Estimates, from a fitted model

# ML-estimated Young modulus [GPa]; ML-estimated thermal conductivity [W/(cm K)]; ML-estimated average atomic volume [Å³]; ML-estimated Debye characteristic temperature [K]; ML-estimated coefficient of thermal expansion [10⁻⁶/K]
Tb<sub>0.85</sub>Y<sub>0.15</sub>FeAl (#194) is 120, 0.059, 18.76, 319, 12.1
PNbO4 is 110, 0.0363, 12.68, 454, 11.1
Hf2MnAs is 190, 0.054, 17.52, 298, 10.2
Na<sub>3</sub>La<sub>2</sub>Sc<sub>6</sub>S<sub>16</sub> is 74, 0.0186, 21.7, 327, 14.3
Er<sub>0.5003</sub>Nd<sub>0.1668</sub>Yb<sub>0.667</sub>Lu<sub>0.667</sub>Si<sub>2</sub>O<sub>7</sub> is 190, 0.0391, 12.68, 474, 3.7
Ta<sub>0.0891</sub>Nb<sub>0.2409</sub>Fe<sub>0.335</sub>Al<sub>0.335</sub> is 240, 0.066, 14.47, 443, 9.4
Zr<sub>2</sub>InC<sub>0.53</sub>N<sub>0.47</sub> is 200, 0.236, 17.55, 412, 8.3
Ag<sub>2</sub>CuH<sub>12</sub>S<sub>2</sub>O<sub>14</sub> is 33, 0.0127, 9.54, 306, 19.2
MnB<sub>0.03</sub>Zn<sub>2.97</sub> is 140, 0.225, 14.26, 367, 20.4
Ni0.71Mn3.29 (Im-3m) is 180, 0.156, 12.98, 411, 15.6
Mg2AuN is 130, 0.288, 14.46, 333, 15.7
SiSn<sub>2</sub>TeC<sub>3</sub> is 80, 0.088, 19.14, 269, 8.3
Zr<sub>0.79</sub>W<sub>0.21</sub>C is 430, 0.200, 12.32, 645, 7.1
Ta<sub>0.86</sub>Mn<sub>2.14</sub> is 240, 0.064, 13.22, 374, 12.8
TiGe<sub>12</sub> is 120, 0.107, 19.59, 347, 11.9
Ti<sub>0.94</sub>Zr<sub>0.06</sub>C<sub>0.97</sub> is 450, 0.367, 10.76, 901, 8.1